Estimated by a model fitted to DFT

Q: What does ML-r²SCAN+rVV10 give for Ni<sub>3</sub>Se<sub>2</sub>(10-11)/Ti<sub>5</sub>Se<sub>4</sub>(110)?
A: The work of separation is 0.9 J/m2.

Task: estimate the ML-r²SCAN+rVV10 result for ZrB<sub>12</sub>(100)/Cr<sub>3</sub>C(011).
Answer: work of separation 5.1 J/m2

Task: estimate the ML-r²SCAN+rVV10 result for Cmcm SrSn(010) on R-3 CrCl3(0001) (remark: this method failed a lab check: work of separation).
Answer: work of separation 0.4 J/m2

Q: What does ML-r²SCAN+rVV10 give for YIr<sub>2</sub>(100)/Ti<sub>3</sub>AlC<sub>2</sub>(0001)?
A: The work of separation is 4.6 J/m2.

Q: What does ML-r²SCAN+rVV10 give for P6222 TaGe2(0001) on P-3m1 Ta2C(0001)?
A: The work of separation is 4.7 J/m2.

Task: estimate the ML-r²SCAN+rVV10 result for Fm-3m TaC(100) on P-3m1 Ce2N2Se(01-11) (remark: this method failed a lab check: work of separation).
Answer: work of separation 1.4 J/m2

Q: What does ML-r²SCAN+rVV10 give for NbPd<sub>3</sub>(101)/V<sub>3</sub>B<sub>4</sub>(001)?
A: The work of separation is 4.7 J/m2.

Q: What does ML-r²SCAN+rVV10 give for TbMg(100)/V<sub>8</sub>N(100)?
A: The work of separation is 3.3 J/m2.

Task: estimate the ML-r²SCAN+rVV10 result for AuSn<sub>4</sub>(001)/Ta<sub>3</sub>B<sub>2</sub>(110).
Answer: work of separation 3 J/m2

Task: estimate the ML-r²SCAN+rVV10 result for HoTl(110)/Ti<sub>2</sub>GaN(0001).
Answer: work of separation 3.2 J/m2

Task: estimate the ML-r²SCAN+rVV10 result for Co<sub>2</sub>MnGe(110)/Ag<sub>2</sub>F(01-11).
Answer: work of separation 2.1 J/m2

Q: What does ML-r²SCAN+rVV10 give for LaZn<sub>5</sub>(10-10)/MnPt(110)?
A: The work of separation is 3.2 J/m2.

Q: What does ML-r²SCAN+rVV10 give for PtSi(100)/RbH(100) (remark: this method failed a lab check: work of separation)?
A: The work of separation is 1 J/m2.

Task: estimate the ML-r²SCAN+rVV10 result for NiSb(0001)/Mo(110).
Answer: work of separation 4.1 J/m2

Q: What does ML-r²SCAN+rVV10 give for TiTe<sub>2</sub>(0001)/ZrIr<sub>3</sub>(100)?
A: The work of separation is 2 J/m2.

Q: What does ML-r²SCAN+rVV10 give for Mo(100)/MgB<sub>2</sub>(0001)?
A: The work of separation is 5.8 J/m2.

Task: estimate the ML-r²SCAN+rVV10 result for a Ce(001) coating on scheelite-type BaWO<sub>4</sub>(001) (remark: this method failed a lab check: a work of adhesion's change between two substrates).
Answer: work of separation 1 J/m2

Task: estimate the ML-r²SCAN+rVV10 result for MgAg(100)/As(0001).
Answer: work of separation 0.9 J/m2

Task: estimate the ML-r²SCAN+rVV10 result for Ti<sub>2</sub>O(01-11)/ScPt<sub>3</sub>(100).
Answer: work of separation 4.4 J/m2

Task: estimate the ML-r²SCAN+rVV10 result for Pb(100)/CrB<sub>4</sub>(101).
Answer: work of separation 1.5 J/m2

Task: estimate the ML-r²SCAN+rVV10 result for YCu<sub>5</sub>(10-10)/TaB(001).
Answer: work of separation 3.8 J/m2

Task: estimate the ML-r²SCAN+rVV10 result for CaSe(100)/CaZn<sub>2</sub>As<sub>2</sub>(0001).
Answer: work of separation 0.6 J/m2

Q: What does ML-r²SCAN+rVV10 give for SrPd<sub>5</sub>(0001)/LiF(100) (remark: this method failed a lab check: work of separation)?
A: The work of separation is 0.5 J/m2.

Q: What does ML-r²SCAN+rVV10 give for TiSi<sub>2</sub>(010) (Fddd)/NbIr<sub>3</sub>(111)?
A: The work of separation is 4.5 J/m2.

Task: estimate the ML-r²SCAN+rVV10 result for V<sub>3</sub>Sn(110)/PaIr<sub>3</sub>(110).
Answer: work of separation 6.6 J/m2

Task: estimate the ML-r²SCAN+rVV10 result for TaC(100)/Cu<sub>3</sub>Au(100).
Answer: work of separation 2.7 J/m2

Task: estimate the ML-r²SCAN+rVV10 result for Ti<sub>2</sub>N(110)/Al(111).
Answer: work of separation 3.3 J/m2

Q: What does ML-r²SCAN+rVV10 give for P42/mnm IrO2(100) on P63/mmc V2GaC(0001)?
A: The work of separation is 5.8 J/m2.

Q: What does ML-r²SCAN+rVV10 give for a CoAl(110) coating on anti-CdI2-type Ta<sub>2</sub>C(01−11) (remark: this method has passed no lab check, and failed one on pairs that react)?
A: The work of separation is 3.8 J/m2.

Task: estimate the ML-r²SCAN+rVV10 result for SiO<sub>2</sub>(101) (P4<sub>1</sub>2<sub>1</sub>2)/SeO<sub>2</sub>(100).
Answer: work of separation 2.2 J/m2

Task: estimate the ML-r²SCAN+rVV10 result for Ag(110)/Ta<sub>2</sub>C(01-11).
Answer: work of separation 2.3 J/m2

Q: What does ML-r²SCAN+rVV10 give for tetragonal MoO<sub>2</sub>(100)/GaAs(110) (remark: this method failed a lab check: work of separation)?
A: The work of separation is 0.6 J/m2.